Surrogate-model predictions

Task: estimate the ML-HSE06 result for the C_Sr-Li_i pair in tetragonal SrTiO3 in I4/mcm.
Answer: binding energy (positive if they attract) (between neutral defects) 0.9 eV

Q: What does ML-HSE06 give for the As-on-Ge substitution in the first coordination shell of Au on the Ge sublattice in Ge-I?
A: The binding energy with pair and constituents neutral is 1.22 eV.

Task: estimate the ML-r2SCAN result for interstitial Ti diffusion in SiC in P63mc (4H, charge +3).
Answer: hopping barrier for long-range diffusion 2.6 eV

Task: estimate the ML-HSE06 result for F on O's site next to W on In's site in InGaZnO4 in P2/m (an ordered alloy).
Answer: binding energy (positive if they attract) (F_O(+1) + W_In(+1) → F_O–W_In(+2)) -0.35 eV

Q: What does ML-predicted HSE06 give for the nearest-neighbour configuration of an extra Al atom between lattice sites and La at a site normally held by Al in α-Al2O3 (remark: shallow levels aren't counted)?
A: The transition level above valence band (+1/-1) is 7.52 eV.

Q: What does estimated HSE06 give for Sc on Ge's site next to Te on O's site in quartz-type GeO2?
A: The binding energy (attraction positive) for Sc_Ge(+1) + Te_O(+3) → Sc_Ge–Te_O(+4) is 3.9 eV.

Q: What does estimated HSE06 give for the Br_O-Se_O pair in MgO in Fm-3m (remark: shallow levels aren't counted)?
A: The transition level for +3/+2 relative to the VBM is 0.59 eV.

Task: estimate the estimated HSE06 result for the interstitial Cu atom in charge state 0 in hafnon, HfSiO4.
Answer: migration barrier 0.23 eV

Task: estimate the ML-estimated HSE06 result for the first-neighbour pair formed by Al substituting for Hf and Sr substituting for Hf in monoclinic HfO2.
Answer: binding energy evaluated at the host's own trapped hole's level 0.6 eV

Task: estimate the surrogate HSE06 result for the nearest-neighbour pair of substitutional C on the Si site and the Re_Si substitutional defect in alpha-quartz SiO2 (remark: shallow levels aren't counted).
Answer: transition level below conduction band (+2/+1) 6.04 eV

Task: estimate the ML-r2SCAN result for Ag(i), q = -1 in Si2N2O in Cmc21 (orthorhombic).
Answer: migration enthalpy 0.54 eV

Q: What does surrogate HSE06 give for the Ta_In substitutional defect as a nearest neighbour of Ta on the Ga sublattice in CuAu-type InGaAs2 (an ordered alloy)?
A: The defect-pair binding energy for Ta_Ga(+1) + Ta_In(0) → Ta_Ga–Ta_In(+1) is 0.33 eV.

Task: estimate the surrogate HSE06 result for an interstitial Na atom next to Pd at a site normally held by Si in c-Si.
Answer: energy released by the reaction Pd_Si(-1) + Na_i(+1) → Pd_Si–Na_i(0) 0.57 eV

Task: estimate the surrogate HSE06 result for one Li atom in an interstitial position directly beside In on the Ga sublattice in β-Ga2O3.
Answer: neutral-state association energy 0.03 eV

Q: What does ML-HSE06 give for the first-neighbour pair formed by Hf occupying one Al site and the Re_Al substitutional defect in wurtzite AlN?
A: The defect-pair binding energy for Hf_Al(0) + Re_Al(-1) → Hf_Al–Re_Al(-1) is 1.22 eV.

Q: What does ML-HSE06 give for a vacancy of N next to interstitial Mn in β-Si3N4 (remark: shallow levels aren't counted)?
A: The +3/+2 thermodynamic level (from VBM) is 0.26 eV.

Task: estimate the ML-predicted r2SCAN result for interstitially diffusing N, q = -3 in AlAs in F-43m (zinc-blende).
Answer: long-range migration barrier 1.77 eV

Task: estimate the ML-estimated HSE06 result for the Ta-on-Ga substitution with substitutional Cd on the Ga site as its nearest neighbour in wurtzite GaN in P63mc.
Answer: complex binding energy with E_F at the conduction band's bottom 0.47 eV

Q: What does estimated HSE06 give for a complex of scandium on the zirconium site and a Zn_Zr substitution in HfZrO4 in Pc (an ordered alloy) (remark: shallow levels aren't counted)?
A: The ε(-1/-3) above the valence band maximum is 1.5 eV.

Q: What does ML-predicted HSE06 give for the nearest-neighbour pair of the Li interstitial and O at a site normally held by N in h-BN (remark: shallow levels aren't counted)?
A: The transition level for 0/-1 relative to the VBM is 5.52 eV.

Q: What does ML-predicted HSE06 give for N on C's site next to O on C's site in diamond (C)?
A: The binding energy (positive if they attract) (N_C(0) + O_C(0) → N_C–O_C(0)) is 3.74 eV.

Q: What does ML-estimated HSE06 give for a Fe_Sn substitution paired with a chlorine interstitial in α-SnO in P4/nmm (remark: shallow levels aren't counted)?
A: The ε(+1/-1) above the valence band maximum is 0.44 eV.

Q: What does ML-predicted r2SCAN give for Ga_N + V_N complex in rock-salt TiN?
A: The migration energy is 3.69 eV.

Q: What does estimated HSE06 give for a complex of an interstitial vanadium atom and an interstitial Fe atom in bixbyite indium oxide (remark: shallow levels aren't counted)?
A: The charge-state transition level (+5/+3) referenced to the VBM is 1.24 eV.

Task: estimate the ML-predicted HSE06 result for a vacancy of O next to interstitial K in rutile (TiO2).
Answer: binding energy for E_F pinned at the host's own trapped hole's level 0.12 eV

Task: estimate the surrogate HSE06 result for Re on Al's site next to interstitial H in rhombohedral LaAlO3 (remark: shallow levels aren't counted).
Answer: (-1/-2) level measured from the valence band maximum 5.02 eV

Task: estimate the surrogate r2SCAN result for O_W + V_W complex in bcc W.
Answer: migration barrier 1.64 eV

Task: estimate the estimated r2SCAN result for the -2 state of substitutional C on the Te sublattice diffusing with a Te vacancy in CdTe in F-43m (zinc-blende).
Answer: rate-limiting migration barrier 1.89 eV

Task: estimate the ML-predicted r2SCAN result for the Cu_B–V_B complex, q = +1 in zinc-blende BAs.
Answer: long-range migration barrier 2.87 eV

Task: estimate the ML-predicted r2SCAN result for Zn_Si + V_Si complex in NiSi in Pnma (orthorhombic).
Answer: migration barrier 1.72 eV

Q: What does surrogate HSE06 give for the Ga_Zr-Mn_i pair in monoclinic ZrO2 (remark: shallow levels aren't counted)?
A: The 0/-1 charge-state transition energy above the VBM is 3.9 eV.

Q: What does ML-estimated HSE06 give for the Br interstitial in charge state +1 in ZnS (zinc-blende)?
A: The migration barrier is 0.73 eV.